# Surrogate-model predictions for materials that may not exist

Within ML-r2SCAN+rVV10, a Cu₃Ge(001)/La₂SiO₅(100) stack (remark: this method failed a lab check) is found to have an ideal work of separation (W_sep) of 0.9 J/m2.
Within ML-HSE06, Na₂P₃F (I4₁22) is found to have an estimated energy band gap of 2.4 eV.
A neutral Co vacancy in Co3Fe (Pnma) (Co-rich) was studied in ML-r²SCAN, where its defect formation enthalpy ΔHf equals 1.7 eV.
Within ML-r²SCAN, Ti3TaC3Zn2 (P6/mmm) is found to have a shear modulus of 108 GPa.
a Sb(0001) contact to ML WS₂ was studied in ML-r2SCAN+rVV10 with HSE06 band edges (remark: this method failed a lab check), where its electron barrier height equals 0.4 eV.
a CuAu(001)/MoP(10-10) stack was studied in ML-r2SCAN+rVV10 (remark: this method failed a lab check), where its ideal work of separation (W_sep) equals 3.4 J/m2.
Within ML-r²SCAN, a (-111)-oriented surface of C₁₈H₁₃ClN₂O (P-1) is found to have an IP of 5.4 eV.
Within ML-r²SCAN, a neutral Zr vacancy in Mg2Zr7O16 (R-3) (Zr-rich) is found to have a defect formation enthalpy ΔHf of 14.7 eV.
β-Al1.5Ga0.5O3/β-Al0.5In0.25Ga1.25O3 on β-Ga2O3(001) was studied in an ML model of a dielectric-dependent hybrid + spin-orbit coupling (remark: this method failed a lab check), where its ΔEv (β-Al₁.₅Ga₀.₅O₃ relative to β-Al₀.₅In₀.₂₅Ga₁.₂₅O₃) equals -0.3 eV.
Cu(001)/anti-rutile-structured Ti₂N(110) was studied in ML-r2SCAN+rVV10 (remark: this method failed a lab check), where its separation work equals 3.2 J/m2.
PtPdAs₄ (P2₁/c) was studied in ML-r²SCAN, where its ρ(300 K) equals 33 micro-ohm cm.
Within ML-HSE06 with spin-orbit coupling where it matters, averaged at 300 K, over all directions, SnPbS₂ (Pmc2₁) is found to have an average hole effective mass (HSE06) of 0.4 m0.
Within ML-r²SCAN, Zr8Ti3In7Ir7 (R3m) is found to have a plasma energy ħω_p of 1.3 eV.
BaTe₅P₆ (C2/m) was studied in ML-r2SCAN+rVV10, where its ΔEf equals -0.2 eV/atom.
Within ML-r2SCAN+rVV10, amorphous C85B15 at 3.100 g/cm³ (remark: a learned potential made the glass) is found to have a formation energy relative to the pure elements of 0.6 eV/atom.
Cu₈Ga₁₆GeB (P2/c) was studied in ML-r2SCAN, from the Fermi surface, where its ⟨ħω_p⟩ equals 4.9 eV.
amorphous Al37Y34Ta29 oxide was studied in ML-r²SCAN (remark: a learned potential made the glass), where its energy of formation (E_form) equals -3.3 eV/atom.
Cs3RbAu2Bi2 (Pm) was studied in ML-r2SCAN+rVV10, where its mh* equals 1.9 m0.
Within ML-r2SCAN+rVV10, Ru₂SrTe₅ (P2₁/c) is found to have a ΔEf of -0.6 eV/atom.
Y₂OSe₂ (P2₁/c) was studied in ML-HSE06, where its estimated energy band gap equals 3.0 eV.
an Au₂Ga contact on Si(110) was studied in ML-r²SCAN, where its interface energy equals 0.5 J/m2.
amorphous Si8Te92 was studied in ML-r2SCAN with HSE06's shift (remark: a learned potential made the glass; this method failed a lab check), where its estimated Tauc-plot optical bandgap equals 0.6 eV.
Within ML-r²SCAN, ZrCuNaSe₃ (Cmcm) (remark: without LO-TO splitting) is found to have a maximum zone-center phonon frequency (no LO-TO splitting) of 235 cm^-1.
a CuAu(101)/LiAlGe(110) stack was studied in ML-r2SCAN+rVV10 (remark: this method failed a lab check), where its ideal work of separation (W_sep) equals 1.9 J/m2.
Sb₃As₆Ru₂Se₃O₁₅ (P2₁/m) was studied in ML-r2SCAN+rVV10, where its estimated energy band gap equals 0.1 eV.
A (100)-oriented surface of Ir₂OsTi₂Ge₂ (I-42d) was studied in ML-r²SCAN, where its γ_surf equals 2.3 J/m2.
C incorporated on the O sublattice (C_O) in Nb₂TiO₇ (P-1) (in the growth that favours it most) was studied in ML-r2SCAN with HSE06 band edges (remark: further charges may be stable), where its formation energy with the Fermi level at midgap equals 1.1 eV.
amorphous 66.7SiO₂-19Sc₂O₃-14.3ZrO₂ (mol%) was studied in ML-r2SCAN+rVV10 (remark: a learned potential made the glass), where its density ρ equals 3.1 g/cm^3.
Within ML-r2SCAN with HSE06 band edges, a NbRh₃ contact on Si(110) (remark: this method failed a lab check) is found to have an electron barrier height of 0.6 eV.
MgInO(PO4) (P-1) was studied in ML-r2SCAN+U, where its bulk elastic modulus equals 111 GPa.
Within ML-r2SCAN+rVV10, a NaF(100)/InGaAs₂(100) [zincblende (110)] stack (remark: this method failed a lab check) is found to have an ideal work of separation (W_sep) of 0.3 J/m2.
Within ML-PBEsol+U, RuCuY₂O₆ (C2/m) is found to have a high-frequency relative permittivity of 7.4.